Machine-learning estimates, not calculations

## Ni₃Sn₄(001) on top of Ge(100)
ML-predicted r2SCAN+rVV10 results
remark: this method failed a lab check: work of separation
separation work: 1.85 J m⁻²

## hexagonal Co(0001) on top of Mg(0001)
ML-predicted r2SCAN+rVV10 results
separation work: 2.64 J m⁻²

## Li(111) on top of KMnF₃(100)
ML-predicted r2SCAN+rVV10 results
remark: this method failed a lab check: work of separation
separation work: 1.93 J m⁻²

## P63/mmc NiSb(0001) on Pm-3m SmRh(111)
ML-predicted r2SCAN+rVV10 results
separation work: 3.31 J m⁻²

## In(001) on top of ZnGa₂O₄(110)
ML-predicted r2SCAN+rVV10 results
remark: this method failed a lab check: work of separation
separation work: 1.06 J m⁻²

## Mo₂N(001) on top of SiGe(110)
ML-predicted r2SCAN+rVV10 results
remark: this method failed a lab check: work of separation
separation work: 2.47 J m⁻²

## Ti₂AlN(10-10) on top of CaMoO₄(101)
ML-predicted r2SCAN+rVV10 results
remark: this method failed a lab check: work of separation
separation work: 1.01 J m⁻²

## PtSe₂(0001) on top of WP₂(021)
ML-predicted r2SCAN+rVV10 results
separation work: 0.36 J m⁻²

## CoSi(110) on top of KI(110)
ML-predicted r2SCAN+rVV10 results
remark: this method failed a lab check: work of separation
separation work: 0.38 J m⁻²

## Fd-3m Ti2C(110) on Pnnm PtGe2(010)
ML-predicted r2SCAN+rVV10 results
separation work: 3.65 J m⁻²

## Ta₂N(10-10) on top of Se(10-10)
ML-predicted r2SCAN+rVV10 results
remark: this method failed a lab check: work of separation
separation work: 3.17 J m⁻²

## P63/mmc Er(0001) on Fm-3m NdTe(100)
ML-predicted r2SCAN+rVV10 results
separation work: 1.61 J m⁻²

## Fe₃C(010) on top of Cr(100)
ML-predicted r2SCAN+rVV10 results
separation work: 4 J m⁻²

## R-3m RbDyO2(10-14) on R-3m BaGeF6(10-10)
ML-predicted r2SCAN+rVV10 results
separation work: 0.69 J m⁻²

## film of CuAu(101) on C-terminated Ti₃AlC(001) (antiperovskite structure)
ML-predicted r2SCAN+rVV10 results
remark: this method has passed no lab check, and failed one on pairs that react
ideal work of separation (W_sep): 2.61 J m⁻²

## NiF₂(110) on top of SnSe₂(0001)
ML-predicted r2SCAN+rVV10 results
separation work: 0.27 J m⁻²

## FeAs₂(010) on top of Ca₃V₂O₈(201)
ML-predicted r2SCAN+rVV10 results
separation work: 0.5 J m⁻²

## PtAs₂(110) on top of cubic HfO₂(110)
ML-predicted r2SCAN+rVV10 results
separation work: 0.98 J m⁻²

## BiFeO₃(11-20) on top of K₂Te(110)
ML-predicted r2SCAN+rVV10 results
separation work: 1.06 J m⁻²

## LaCd(111) on top of Co₂FeAl(100)
ML-predicted r2SCAN+rVV10 results
separation work: 3.11 J m⁻²

## Fm-3m Rh(111) on Fm-3m Co(110)
ML-predicted r2SCAN+rVV10 results
separation work: 4.29 J m⁻²

## InSb(110) on top of AlInP₂(112) [zincblende (110)]
ML-predicted r2SCAN+rVV10 results
separation work: 0.72 J m⁻²

## P-3m1 Ta2C(01-11) on Cmcm Fe3Al2Si4(001)
ML-predicted r2SCAN+rVV10 results
separation work: 4.06 J m⁻²

## RbLuS₂(0001) on top of rhombohedral Al₂O₃(0001)
ML-predicted r2SCAN+rVV10 results
separation work: 0.52 J m⁻²